Estimates for ideal, clean interfaces

We ran ML-estimated r²SCAN+rVV10 on Sb₂Te₂Se(0001) [R-3m] covered by PtS(100) [P4₂/mmc] and found that its work of separation is 0.92 J/m².